Rough figures, taken from calculations and perturbed at random

- monoclinic HfO2 (space group P21/c), In on Hf's site next to interstitial H: approximate HSE binding energy (positive if they attract) (Fermi level at mid-gap) 0.39 eV
- diamond cubic Si (space group Fd-3m), In on Si's site next to a vacancy of Si: approximate HSE binding energy (positive if they attract) (In_Si(-1) + v_Si(-1) → In_Si–v_Si(-2)) 1.41 eV
- diamond-cubic Ge (space group Fd-3m), Bi on Ge's site next to interstitial F: approximate HSE binding energy (positive if they attract) (Fermi level at mid-gap) 0.22 eV
- low quartz (silica), complex of a germanium atom occupying a silicon lattice site and a sulfur atom occupying an oxygen lattice site (GeSi–SO): approximate HSE (remark: the host may rearrange around Ge_Si–S_O(-2)) transition level above valence band (-1/-2) 6.84 eV
- zincblende cadmium telluride, complex of an arsenic atom occupying a tellurium lattice site and a chlorine atom occupying a tellurium lattice site (AsTe–ClTe): approximate HSE binding energy (positive if they attract) (As_Te(-1) + Cl_Te(+1) → As_Te–Cl_Te(0)) 0.54 eV
- wurtzite gallium nitride (space group P6₃mc, no. 186), complex of a magnesium atom occupying a gallium lattice site and a vacant gallium site (MgGa–VGa): approximate HSE (remark: Mg_Ga–v_Ga(+2) can rearrange into a lower defect; the host may rearrange around Mg_Ga–v_Ga(+2); Mg_Ga–v_Ga can rearrange into a lower defect) binding energy (positive if they attract) (Mg_Ga(0) + v_Ga(+1) + h⁺ → Mg_Ga–v_Ga(+2)) 1.66 eV
- rocksalt magnesium oxide, complex of a fluorine atom occupying an oxygen lattice site and a vacant magnesium site (FO–VMg): approximate HSE transition level above valence band (0/-1) 0.58 eV
- Si2N2O (space group Cmc21), B on Si's site next to a vacancy of O: approximate HSE binding energy (positive if they attract) (B_Si(-1) + v_O(0) → B_Si–v_O(-1)) 0.02 eV
- wurtzite zinc oxide, complex of a copper atom occupying a zinc lattice site and a vacant oxygen site (CuZn–VO): approximate HSE binding energy (positive if they attract) (Cu_Zn(0) + v_O(+1) → Cu_Zn–v_O(+1)) 0.81 eV
- 2H-aluminum nitride, complex of a magnesium atom occupying an aluminum lattice site and a magnesium atom occupying an aluminum lattice site (MgAl–MgAl): approximate HSE binding energy (positive if they attract) (Mg_Al(0) + Mg_Al(0) + h⁺ → Mg_Al–Mg_Al(+1)) 0.26 eV
- fluorite-type calcium fluoride (space group Fm3̄m, no. 225), interstitial antimony diffusion, q=-1: approximate r²SCAN (remark: The lowest form's or the saddle's largest moves, in the smaller cell and then in HSE06, add up to over 0.8 Å, so HSE06's value is less sure) migration barrier (in all three dimensions) 0.7 eV
- zincblende gallium arsenide, complex of a carbon atom occupying an arsenic lattice site and a vacant arsenic site (CAs–VAs): approximate HSE transition level above valence band (+2/0) 0.66 eV